According to an ML model of a learned potential, Ge13S64Sb23 glass has a mass per unit volume of 3.36 g/cm³.

According to ML-r²SCAN+rVV10, a dilute substitutional boron impurity in hexagonal C in #194 has a solution energy E_sol (elemental solute reference) of 1.04 eV.

At the ML-r²SCAN+rVV10 level, amorphous Si91Nb9 oxynitride with 10% N (remark: a learned potential made the glass) shows a Young's modulus E of 79 GPa.

According to ML-r²SCAN+rVV10, HfO2-TeO2-BaO-ZrO2 glass (20 mol% TeO2, 14 mol% BaO and 11 mol% ZrO2, balance HfO2) (remark: a learned potential made the glass) has a Young's modulus E of 88 GPa.

According to ML-HSE06, monoclinic C12H19BiN2O4S(31-1) surface in #7 (from the bulk band edges) has an ionization potential (IP) of 6.53 eV.

According to ML-r²SCAN with HSE06 band edges, ZrSi on top of ZnO(0001) (remark: this method failed a lab check) has an n-type Schottky barrier height of -0.79 eV.

At the ML-HSE06+D3 level, triclinic Au3Ga(ClO2)4(ClO3)16 in #2 shows a formation energy of -0.04 eV/atom.

At the ML-r²SCAN with HSE06 band edges level, WB2 on top of Si(111), with segregated In (remark: this method failed a lab check) shows an n-type Schottky barrier height of 0.59 eV.